Estimates, from a fitted model

For each compound: ML-estimated heat of formation [eV atom⁻¹]; ML-estimated bulk modulus [gigapascals]; ML-estimated melting point [kelvin]
Al₃I₃O₉Tm₄ | -3.28 74 1849
C₂O₂Y₂ | -2.33 115 2005
Al₂₂Re | -0.10 87 1052
Al₃Tb | -0.46 75 1595
Bi₂Br₆Cl₄Se | -0.62 13.2 475
Mn₂Sr | 0.09 45.3 1189
AlSc₂ | -0.45 75 1654
cubic Cs₂Se (Fm-3m) | -1.31 14.0 921
Fe₀.₂Cu₀.₈Cr₂S₄ | -0.80 93 1453
PdSTl | -0.36 40.7 934
H₃Pr | -0.60 75 1357
Cs₂H₆NaY | -0.43 18.8 877
Co₅Hf | -0.23 180 1747
P1.86S1.14O6 | -1.85 21.4 521
Mn5Ga2Ge5O18 | -2.07 149 1576
ScAs₀.₉₈P₀.₀₂ | -1.47 86 2449
S₆SiV₃ | -1.05 82 1611
Er₂.₇₉Mg₂.₂₁Rh | -0.41 61 1155
Br₃Tl | -0.58 12.7 427
AsCaNaO₇Rh₂ | -1.76 98 1441
BH₇Rb₄ | -0.34 12.9 702
BaSr2Br6 | -2.50 25.5 1005
CoO3H3 | -1.11 63 760
Hf₂P | -1.11 150 2560
GaAlS3 | -1.20 43.7 1292
FeAg2GeS4 | -0.42 62 1101
Co₁₁.₃₉W₁.₆₁ | 0.00 216 1602
CrP₁₂ | -0.14 39.7 958
GaNV₂ | -0.79 192 1766
Sb₇Ta₃ | -0.23 110 1636
hexagonal H₅Si₃ (P6₃/mcm) | 0.08 11.2 378
Br₄NaYb | -2.01 17.2 880